Estimated by a model fitted to DFT

{"formula": "LiTl(111) on an Ag(111) substrate", "xc": "ML-r2SCAN+rVV10", "work of separation [J/m²]": 1.48}
{"formula": "AuSn(0001) on a Zr₅Te₄(100) substrate", "xc": "ML-r2SCAN+rVV10", "work of separation [J/m²]": 1.33}
{"formula": "P4/nmm CuMnAs(001) on F-43m BeTe(100)", "xc": "ML-r2SCAN+rVV10", "remark": "this method failed a lab check: work of separation", "work of separation [J/m²]": 1.55}
{"formula": "LiPd(10-10) on a Nb₃Se₄(10-10) substrate", "xc": "ML-r2SCAN+rVV10", "work of separation [J/m²]": 1.7}
{"formula": "P63/mcm Sc5Ge3(0001) on P63/mmc Zn(0001)", "xc": "ML-r2SCAN+rVV10", "work of separation [J/m²]": 2.22}
{"formula": "NiGe(101) on a CuAl(10-1) substrate", "xc": "ML-r2SCAN+rVV10", "work of separation [J/m²]": 2.87}
{"formula": "In(101)/N-terminated δ-MoN-type MoN(11−20) interface", "xc": "ML-r2SCAN+rVV10", "remark": "this method has passed no lab check, and failed one on pairs that react", "work of separation [J/m²]": 0.9}
{"formula": "Y(0001)/cubic perovskite-type SrVO₃(110) interface", "xc": "ML-r2SCAN+rVV10", "remark": "this method has passed no lab check, and failed one on pairs that react", "work of separation [J/m²]": 2.71}
{"formula": "Ti₂O₃(0001) on a Ni₃B(010) substrate", "xc": "ML-r2SCAN+rVV10", "work of separation [J/m²]": 3.41}
{"formula": "tetragonal YSi₂(103) on a Pd(100) substrate", "xc": "ML-r2SCAN+rVV10", "work of separation [J/m²]": 4.47}
{"formula": "PbS(110) on an AlInN₂(100) [wurtzite (11-20)] substrate", "xc": "ML-r2SCAN+rVV10", "work of separation [J/m²]": 0.91}
{"formula": "FePd(101) on a TiSb₂(101) substrate", "xc": "ML-r2SCAN+rVV10", "work of separation [J/m²]": 2.44}